Estimated by a model fitted to DFT

compound & symmetry & system & theory & remark & result \\
\hline
4H-SiC & - & In–Cl complex (In$_{\mathrm{Si}}$–Cl$_{\mathrm{C}}$) & surrogate HSE06 & shallow levels aren't counted & (−1/−2) defect level above the top of the valence band 3.14 eV \\
sapphire (Al$_2$O$_3$) & - & Zn–W complex (Zn$_{\mathrm{Al}}$–W$_{\mathrm{Al}}$) & ML-estimated HSE06 & shallow levels aren't counted & (+2/+1) defect level above the top of the valence band 2.93 eV \\
CuAu-I ordered InGaAs2 & P-4m2 & Re on Ga's site next to Zn on Ga's site, an ordered alloy & ML-predicted HSE06 & shallow levels aren't counted & (+1/0) defect level above the top of the valence band 0.4 eV \\
rhombohedral LaAlO$_3$ & - & Si–Sc complex (Si$_{\mathrm{Al}}$–Sc$_{\mathrm{La}}$) & ML-predicted HSE06 & shallow levels aren't counted & (+2/+1) defect level above the top of the valence band 0.09 eV \\
beta-Si$_3$N$_4$ & - & Sn–Sb complex (Sn$_{\mathrm{Si}}$–Sb$_{\mathrm{Si}}$) & ML-predicted HSE06 & shallow levels aren't counted & (−1/−3) defect level above the top of the valence band 4.57 eV \\
diamond cubic Si & - & Fe–Bi complex (Fe$_{\mathrm{i}}$–Bi$_{\mathrm{Si}}$) & ML-estimated HSE06 & shallow levels aren't counted & (+2/+1) defect level above the top of the valence band 0.33 eV \\
C & Fd-3m & Be on C's site next to interstitial N & surrogate HSE06 & shallow levels aren't counted & (−1/−2) defect level above the top of the valence band 5.08 eV \\
bixbyite In2O3 & Ia-3 & Sc on In's site next to Zn on In's site & estimated HSE06 & shallow levels aren't counted & (+1/0) defect level above the top of the valence band 0.72 eV \\
α-quartz SiO$_2$ & P3$_2$21, trigonal & Na–Na complex (Na$_{\mathrm{i}}$–Na$_{\mathrm{i}}$) & estimated HSE06 & shallow levels aren't counted & (+2/0) defect level above the top of the valence band 5.13 eV \\
2H-WSe2 & P63/mmc & F on Se's site next to Re on W's site & ML-estimated HSE06 & shallow levels aren't counted & (+1/0) defect level above the top of the valence band 0.59 eV \\
ZnTe & F-43m & Nb on Zn's site next to P on Zn's site & ML-predicted HSE06 & shallow levels aren't counted & acceptor ionization energy (0/−1) 1.58 eV \\
monoclinic HfO2 & P21/c & As on Hf's site next to Sc on Hf's site & ML-HSE06 & shallow levels aren't counted & (0/−2) defect level above the top of the valence band 3.47 eV \\